ML-DFT-r2SCAN predicts that KY5S8 [C2/m] has a hole density of states mass of 2.51 m_e.

ML-r2SCAN+rVV10 predicts that SrYAgO3 [C2/m] has a hole density of states mass of 3.67 m_e.